# ML estimates for known or invented materials

Calculations on the (120) facet of YAl2ThO5N [Pmc21] with ML-r²SCAN yield an ionization potential (IP) of 5.20 eV.
With ML-r²SCAN, we obtain for the (010) surface of Be15SiB2C6 [Imm2] an ionization potential (IP) of 3.56 eV.
Calculations on the (001) surface of CaSe [P41212] with ML-r2SCAN+rVV10 yield an ionization potential (IP) of 5.17 eV.
With ML-r2SCAN+U+rVV10, we obtain for the (010) facet of Ba4CaCu2O6(CO3) [Amm2] an ionization potential (IP) of 2.84 eV.
With ML-r²SCAN, we obtain for the (401) surface of Sr4Cs2O5 [C2/m] an ionization potential (IP) of 2.45 eV.
With ML-r²SCAN, we obtain for the (110) surface of CaCdSnO4 [Imma] an ionization potential (IP) of 5.42 eV.
With ML-r²SCAN, we obtain for the (100) facet of Na3CuTa4O12 [P-4m2] an ionization potential (IP) of 3.51 eV.
Calculations on the (100) facet of tetragonal double perovskite strontium zinc tungstate with ML-r2SCAN+U yield an ionization potential (IP) of 6.12 eV.
With ML-r2SCAN+rVV10, we obtain for the (110) surface of PtZnO2 [Pna21] an ionization potential (IP) of 5.32 eV.
With ML-r²SCAN, we obtain for the (110) surface of VBO4 [I-4] an ionization potential (IP) of 9.14 eV.
With ML-r²SCAN, we obtain for the (110) facet of NaTlRe2O8 [P-1] an ionization potential (IP) of 7.24 eV.
Calculations on the (010) facet of hafnium titanate [P2/c] with ML-r2SCAN+rVV10 yield an ionization potential (IP) of 8.09 eV.
With ML-r2SCAN+rVV10, we obtain for the (011) surface of Hg2SiSe4 [Pnma] an ionization potential (IP) of 5.77 eV.
With ML-r²SCAN, we obtain for the (110) facet of Cr2AgPbF9 [Pmna] an ionization potential (IP) of 6.07 eV.
Calculations on the (10-1) facet of BHfNbN4 [P21/c] with ML-r²SCAN yield an ionization potential (IP) of 5.27 eV.
With ML-r²SCAN, we obtain for the (10-12) facet of Sc2SeTe2 [P-3m1] an ionization potential (IP) of 5.23 eV.
With ML-r2SCAN+rVV10, we obtain for the (210) facet of RaHfO3 [P4mm] an ionization potential (IP) of 4.74 eV.
Calculations on the (010) facet of Hg2BeTe3 [Cc] with ML-r²SCAN yield an ionization potential (IP) of 5.25 eV.
With ML-r²SCAN, we obtain for the (100) surface of Y2Ge2O7 [P21/m] an ionization potential (IP) of 7.41 eV.
With ML-r2SCAN+rVV10, we obtain for the (100) facet of KBeMoS4(SH) [Pnma] an ionization potential (IP) of 5.42 eV.
Calculations on the (11-20) facet of HgAl4As4Se [R3m] with ML-r2SCAN+rVV10 yield an ionization potential (IP) of 5.60 eV.
With ML-r2SCAN+rVV10, we obtain for the (001) facet of Rb2LiNbSe4 [Fddd] an ionization potential (IP) of 5.02 eV.
With ML-r²SCAN, we obtain for the (100) facet of BaSiN2 [P21/c] an ionization potential (IP) of 1.83 eV.
Calculations on the (021) facet of NaInTe [Cmcm] with ML-r²SCAN yield an ionization potential (IP) of 3.82 eV.